# Values estimated by a neural network for real and hypothetical materials (not first-principles results)

At the ML-r2SCAN with HSE06 band edges level, chlorine replacing fluorine in NiF2 (#136) (growth conditions most conducive to defect formation) (remark: further charges may be stable) shows a defect formation energy at mid-gap of 1.34 eV. According to an ML model of the study of a defect (r2SCAN+rVV10, against HSE06's band edges, with one trapped carrier's self-interaction removed), fluorine replacing tellurium in CdTe (#58) (remark: further charges may be stable) has a formation energy of the defect with the Fermi level at mid-gap, under growth conditions that favour it of 1.24 eV. According to ML-r2SCAN+rVV10 with HSE06 band edges, bismuth replacing magnesium in ordered Mg0.5Cd0.5SnAs2 (#82) (growth conditions most conducive to defect formation) (remark: further charges may be stable) has a defect formation energy at mid-gap of 0.72 eV. At the ML model of the study of a defect (r2SCAN, against HSE06's band edges) level, chlorine replacing selenium in Cu3PSe2S2 (#31) (remark: further charges may be stable) shows a formation energy of the defect with the Fermi level at mid-gap, under growth conditions that favour it of 1.07 eV. According to ML-r2SCAN with HSE06 band edges, interstitial H in Zr3N4 (I-43d) (in the growth that favours it most) (remark: further charges may be stable) has a defect formation energy at mid-gap of 1.59 eV. At the ML model of the study of a defect (r2SCAN, against HSE06's band edges) level, vanadium replacing tungsten in wurtzite-derived Zn3WN4 (remark: further charges may be stable) shows a formation energy of the defect with the Fermi level at mid-gap, under growth conditions that favour it of 1.22 eV. According to ML-r2SCAN with HSE06 band edges, a molybdenum interstitial in ordered W0.5Mo0.5S4 (#1) (growth conditions most conducive to defect formation) (remark: further charges may be stable) has a defect formation energy at mid-gap of 4.01 eV. According to ML-r2SCAN+rVV10 with HSE06 band edges, hydrogen at an interstitial site in ordered In0.75Ga0.25As (#215) (growth conditions most conducive to defect formation) (remark: further charges may be stable) has a defect formation energy at mid-gap of 1.52 eV. At the ML-r2SCAN+rVV10 with HSE06 band edges level, a lead-on-mercury antisite in ordered Mg0.5Hg0.5PbS2 (#121) (growth conditions most conducive to defect formation) (remark: further charges may be stable) shows a defect formation energy at mid-gap of 0.22 eV. At the ML-r2SCAN+rVV10 with HSE06 band edges level, the phosphorus vacancy in Ba3In2P4 (#15) (growth conditions most conducive to defect formation) (remark: further charges may be stable) shows a defect formation energy at mid-gap of 1.32 eV. At the ML-r2SCAN+rVV10 with HSE06 band edges level, the gallium vacancy in Ba2LaGaSe5 (#136) (growth conditions most conducive to defect formation) (remark: further charges may be stable) shows a defect formation energy at mid-gap of 1.27 eV. At the ML-r2SCAN with HSE06 band edges level, promethium replacing barium in BaF2 (#225) (growth conditions most conducive to defect formation) (remark: further charges may be stable) shows a defect formation energy at mid-gap of -2.58 eV. According to ML-r2SCAN with HSE06 band edges, the vanadium vacancy in La3Zr2TiV3O18 (#4) (growth conditions most conducive to defect formation) (remark: further charges may be stable) has a defect formation energy at mid-gap of 5.38 eV. At the ML model of the study of a defect (r2SCAN, against HSE06's band edges) level, aluminum replacing germanium in Ga2GeTe (#122) (remark: further charges may be stable) shows a formation energy of the defect with the Fermi level at mid-gap, under growth conditions that favour it of 0.18 eV. At the ML-r2SCAN with HSE06 band edges level, a nitrogen-on-silicon antisite in CuSiN2 (#33) (growth conditions most conducive to defect formation) (remark: further charges may be stable) shows a defect formation energy at mid-gap of 6.99 eV. At the ML-r2SCAN with HSE06 band edges level, ruthenium replacing nickel in BaNi2S4 (#11) (growth conditions most conducive to defect formation) (remark: further charges may be stable) shows a defect formation energy at mid-gap of 1.28 eV. At the ML-r2SCAN with HSE06 band edges level, bromine replacing oxygen in double perovskite Sr2MgMoO6 (#87) (growth conditions most conducive to defect formation) (remark: further charges may be stable) shows a defect formation energy at mid-gap of 1.17 eV. According to ML-r2SCAN with HSE06 band edges, a calcium interstitial in ordered Sr0.2Ca0.8S (#12) (growth conditions most conducive to defect formation) (remark: further charges may be stable) has a defect formation energy at mid-gap of 1.85 eV. At the ML-r2SCAN+rVV10 with HSE06 band edges level, S vacancy in Sr2Mg3S5 (C2/m) (in the growth that favours it most) (remark: further charges may be stable) shows a defect formation energy at mid-gap of -0.11 eV. According to ML-r2SCAN with HSE06 band edges, a tellurium interstitial in Ba6TiIn6Te15N2O7 (#46) (growth conditions most conducive to defect formation) (remark: further charges may be stable) has a defect formation energy at mid-gap of 1.33 eV. At the ML-r2SCAN with HSE06 band edges level, iridium replacing silicon in Ca2SiO4 (#14) (growth conditions most conducive to defect formation) (remark: further charges may be stable) shows a defect formation energy at mid-gap of 2.14 eV. According to ML-r2SCAN with HSE06 band edges, phosphorus replacing sulfur in Zn3TeS2 (#9) (growth conditions most conducive to defect formation) (remark: further charges may be stable) has a defect formation energy at mid-gap of 0.17 eV. According to ML-r2SCAN with HSE06 band edges, an oxygen interstitial in suanite (Mg2B2O5) (growth conditions most conducive to defect formation) (remark: further charges may be stable) has a defect formation energy at mid-gap of 1.30 eV. At the ML-r2SCAN+rVV10 with HSE06 band edges level, selenium replacing tellurium in ordered Mg0.25Hg0.75Te (#215) (growth conditions most conducive to defect formation) (remark: further charges may be stable) shows a defect formation energy at mid-gap of 0.15 eV. At the ML-r2SCAN with HSE06 band edges level, Dy on Ba's site in Ba2GaNbO6 (Fm-3m) (in the growth that favours it most) (remark: further charges may be stable) shows a defect formation energy at mid-gap of 0.64 eV. According to an ML model of the study of a defect (r2SCAN, against HSE06's band edges, with one trapped carrier's self-interaction removed), antimony replacing germanium in Ge3N4 (#159) (remark: further charges may be stable) has a formation energy of the defect with the Fermi level at mid-gap, under growth conditions that favour it of 2.24 eV. At the ML-r2SCAN+rVV10 with HSE06 band edges level, palladium replacing indium in In3BSb4 (#215) (growth conditions most conducive to defect formation) (remark: further charges may be stable) shows a defect formation energy at mid-gap of 2.26 eV. At the ML model of the study of a defect (r2SCAN, against HSE06's band edges) level, interstitial Pd in Na2Cu2MgZnTe4 (P21/m) (remark: further charges may be stable) shows a formation energy of the defect with the Fermi level at mid-gap, under growth conditions that favour it of 1.06 eV. At the ML model of the study of a defect (r2SCAN, against HSE06's band edges, with one trapped carrier's self-interaction removed) level, hydrogen at an interstitial site in Zn3Mo2O9 (#11) (remark: further charges may be stable) shows a formation energy of the defect with the Fermi level at mid-gap, under growth conditions that favour it of 0.54 eV. At the ML model of the study of a defect (r2SCAN, against HSE06's band edges) level, fluorine replacing oxygen in Bi2In4O9 (#55) (remark: further charges may be stable) shows a formation energy of the defect with the Fermi level at mid-gap, under growth conditions that favour it of -0.27 eV. According to an ML model of the study of a defect (r2SCAN, against HSE06's band edges), tin replacing silicon in AgCuHgSiSe4 (#82) (remark: further charges may be stable) has a formation energy of the defect with the Fermi level at mid-gap, under growth conditions that favour it of 0.29 eV. At the ML-r2SCAN with HSE06 band edges level, the thallium vacancy in Tl3SbTeMo2S7 (#45) (growth conditions most conducive to defect formation) (remark: further charges may be stable) shows a defect formation energy at mid-gap of 0.16 eV.